Machine-learning estimates

crystal	symmetry	method	result
monoclinic Li2Ge5Te3Se3	C2, monoclinic	ML-DFT (r2SCAN)	hole eff. mass 0.35 mₑ
Cr4SeS5	P1	ML-r²SCAN+rVV10	hole eff. mass 1.41 mₑ
cubic ordered Cs2K0.5Rb0.5SbCl6	Fm-3m, cubic	ML-r²SCAN+rVV10	hole eff. mass 2.52 mₑ
monoclinic potassium zinc bromide (KZn2Br5)	P21/m, monoclinic	ML-r²SCAN+rVV10	hole eff. mass 2.43 mₑ
rhombohedral LiCdGaTe4Se4O9	R-3m, rhombohedral	ML-r²SCAN+rVV10	hole eff. mass 2.95 mₑ
Ti5ZnGaO11	Cmcm	ML-r²SCAN+U	hole eff. mass 8.6 mₑ
orthorhombic indium gallium aluminum arsenide (InGaAlAs3)	Imm2, orthorhombic	ML-r²SCAN+rVV10	hole eff. mass 0.39 mₑ
tetragonal Bi2Cu2ZrO4Se2	I4/mmm, tetragonal	ML-DFT (r2SCAN)	hole eff. mass 0.82 mₑ
CuGeSiO5	Pnnm	ML-r²SCAN+U	hole eff. mass 10.1 mₑ
triclinic Pr2Ti3BrClO8	P-1, triclinic	ML-DFT (r2SCAN)	hole eff. mass 2.21 mₑ
C6H16CuN2O6P2	P-1	ML-r²SCAN+rVV10	hole eff. mass 21.3 mₑ
tetragonal Br10H16	P-421c, tetragonal	ML-r²SCAN+rVV10	hole eff. mass 3.4 mₑ
monoclinic C10H10Cl2As2S2Zn	C2/c, monoclinic	ML-r²SCAN+rVV10	hole eff. mass 5.4 mₑ
monoclinic RaC2O4·H2O	C2/m, monoclinic	ML-DFT (r2SCAN)	hole eff. mass 3.9 mₑ
monoclinic N11H8O3	C2/c, monoclinic	ML-r²SCAN+rVV10	hole eff. mass 12.7 mₑ
triclinic C8H9NOS	P-1, triclinic	ML-DFT (r2SCAN)	hole eff. mass 6.9 mₑ
orthorhombic KHg(OCN)3	Pnma, orthorhombic	ML-DFT (r2SCAN)	hole eff. mass 6.7 mₑ
tetragonal magnesium indium sulfide (MgIn2S4)	I-4, tetragonal	ML-DFT (r2SCAN)	hole eff. mass 1.62 mₑ
monoclinic Sr2Se3O8	C2/c, monoclinic	ML-DFT (r2SCAN)	hole eff. mass 10.5 mₑ
trigonal potassium thallium indium bromide (K3TlIn2Br6)	P-31m, trigonal	ML-r²SCAN+rVV10	hole eff. mass 1.75 mₑ
rhombohedral HgAlAsSe	R3m, rhombohedral	ML-HSE06 with spin-orbit coupling where it matters, averaged at 300 K, over all directions	average hole effective mass (HSE06) 0.46 mₑ
monoclinic Be2Ge3O8	P21/c, monoclinic	ML-DFT (r2SCAN)	hole eff. mass 3.20 mₑ
KBiTe2	R-3m	ML-r²SCAN+rVV10	hole eff. mass 1.22 mₑ
tetragonal CeCu2NpO2Te2	P4mm, tetragonal	ML-DFT (r2SCAN)	hole eff. mass 15.1 mₑ
monoclinic silver vanadium chloride (Ag3VCl6)	C2, monoclinic	ML-r²SCAN+U	hole eff. mass 2.53 mₑ
Lu16Zr15TiO56	Cm	ML-DFT (r2SCAN)	hole eff. mass 4.6 mₑ
monoclinic tungsten molybdenum oxide (WMo2O8)	C2/m, monoclinic	ML-r²SCAN+U, without spin-orbit coupling, averaged at 300 K, over all directions	average effective mass of holes 1.22 mₑ
hexagonal Gd2ReH4OsI8	P-6m2, hexagonal	ML-r²SCAN+rVV10	hole eff. mass 3.4 mₑ
monoclinic RbIn(HPO4)2	P21/c, monoclinic	ML-DFT (r2SCAN)	hole eff. mass 9.0 mₑ
orthorhombic FeGeSSe	Pca21, orthorhombic	ML-r²SCAN+rVV10	hole eff. mass 5.3 mₑ
monoclinic Mg(VO)2(AsO4)2	C2/m, monoclinic	ML-r²SCAN+U	hole eff. mass 13.6 mₑ
tetragonal LiTeOF3	P42/n, tetragonal	ML-DFT (r2SCAN)	hole eff. mass 6.3 mₑ